Estimated by a model fitted to DFT

estimated r²SCAN+rVV10 run on NdAlO3 (01-12) on CdP2 (100) finished: work of separation = 1.32 J/m²
estimated r²SCAN+rVV10 run on Pt (100) on CuInTe2 (103) (remark: this method failed a lab check: work of separation) finished: work of separation = 2.64 J/m²
estimated r²SCAN+rVV10 run on Nb4N5 (001) on ZrSiS (001) finished: work of separation = 1.24 J/m²
estimated r²SCAN+rVV10 run on Ti5Se4 (100) on SrCaSn (100) (remark: this method failed a lab check: work of separation) finished: work of separation = 0.97 J/m²
estimated r²SCAN+rVV10 run on ScPt3 (100) on AgScO2 (0001) (remark: this method failed a lab check: work of separation) finished: work of separation = 2.24 J/m²
estimated r²SCAN+rVV10 run on AlGaN2 (100) [wurtzite (11-20)] on HfO2 (011) (Pbca) finished: work of separation = 2.07 J/m²
estimated r²SCAN+rVV10 run on NiAl(110) on ZrO2(001) (baddeleyite structure) (remark: this method failed a lab check: a work of adhesion's change between two substrates) finished: work of separation = 1.26 J/m²
estimated r²SCAN+rVV10 run on YCu5 (0001) on cubic CsPbBr3 (100) (remark: this method failed a lab check: work of separation) finished: work of separation = 1.19 J/m²
estimated r²SCAN+rVV10 run on Fm-3m Ca(100) on P4132 Nb3Al2C(110) finished: work of separation = 2.08 J/m²
estimated r²SCAN+rVV10 run on FeSe2 (101) on cubic ZnS (100) finished: work of separation = 0.44 J/m²
estimated r²SCAN+rVV10 run on PtGe2 (010) on Yb (110) finished: work of separation = 2.34 J/m²
estimated r²SCAN+rVV10 run on Tl (0001) on a β-YF3-type YF3 (111) substrate (remark: this method failed a lab check: a work of adhesion's change between two substrates) finished: work of separation = 0.37 J/m²